Machine-learning estimates, not calculations

[ML-estimated HSE06] tetragonal TiSrO3 [I4/mcm], pair made of Zr on the Sr site and Br on the O site: Eb for (Br_O-Zr_Sr) (q = +3) from Br_O (q = +1) + Zr_Sr (q = +2) (positive = bound) = 0.15 eV
[estimated HSE06] β-Si3N4 [P63/m], pair made of Si on the N site and Sb on the Si site: Eb for neutral pair from neutral constituents (positive = bound) = 4.15 eV
[ML-estimated HSE06] monoclinic ZrHfO4 [Pc], pair made of Si on the O site and Sc on the Zr site, alloy in an ordered configuration: Eb for (Sc_Zr-Si_O) (q = -3) from Sc_Zr (q = -1) + Si_O (q = -2) (positive = bound) = -0.33 eV
[ML-estimated HSE06] GaN, pair made of Zr on the Ga site and Ca on the Ga site: Eb for (Ca_Ga-Zr_Ga) (q = +1) from Ca_Ga (q = 0) + Zr_Ga (q = +1) (positive = bound) = 0.22 eV
[ML-HSE06] orthorhombic HfO2 [Pca21], pair made of Sr on the Hf site and Mn on the Hf site: Eb for (Mn_Hf-Sr_Hf) (q = -3) from Mn_Hf (q = -1) + Sr_Hf (q = -2) (positive = bound) = 0.01 eV
[ML-estimated HSE06] GaP, pair made of interstitial H and F on the P site: Eb for (F_P-H_i) (q = 0) from F_P (q = +1) + H_i (q = -1) (positive = bound) = 1.95 eV
[surrogate HSE06] alpha-Al2O3 [R-3c], pair made of S on the O site and Ca on the Al site: Eb for neutral pair from neutral constituents (positive = bound) = 1.72 eV
[ML-predicted HSE06] bixbyite In2O3 [Ia-3], Be on In's site next to interstitial Ni: Eb for (Be_In-Ni_i) (q = +2) from Be_In (q = 0) + Ni_i (q = +2) (positive = bound) = 1.04 eV